Surrogate-model predictions

monoclinic ZrO2, Ba_Zr substitution next to an extra, interstitial F atom by estimated HSE06 => binding energy (positive if they attract) (between neutral defects) 1.53 eV
polar orthorhombic HfO2 (Pca21), Li-on-Hf substitution as a nearest neighbour of a single Cr interstitial by surrogate HSE06 => Fermi-level-dependent binding energy at mid-gap 2.54 eV
wurtzite ZnO, P_int carrying total charge +1 by ML-estimated r2SCAN => migration energy 1.21 eV
TiO2 (P42/mnm), Ta migration by the interstitial mechanism, rutile, charge +5 by estimated r2SCAN => kinetic barrier to long-range diffusion 1.36 eV
wurtzite AlN, nearest-neighbour pair of Zn at a site normally held by Al and As at a site normally held by N by ML-HSE06 => binding energy in the neutral charge state 1.63 eV
wurtzite GaN, substitutional Re on the Ga sublattice diffusing with a Ga vacancy, q = +1 by ML-predicted r2SCAN => migration barrier 3.09 eV
rutile SnO2, Ga on Sn's site next to Si on Sn's site by ML-estimated HSE06 (remark: shallow levels aren't counted) => transition level above valence band (0/-1) 1.15 eV
zinc-blende CdTe, iron in place of one cadmium atom next to a cadmium vacancy by ML-predicted HSE06 (remark: shallow levels aren't counted) => ε(0/-1) − E_V 0.57 eV